## TaTl on a ZrO2 substrate
ML-r²SCAN results
remark: a learned potential made the glass
unrelaxed work of separation: 0.6 J/m²

## InNb on a HfO2 substrate, with 4.5 interfacial O atoms per nm²
ML-r²SCAN results
remark: a learned potential made the glass
unrelaxed work of separation: 2.4 J/m²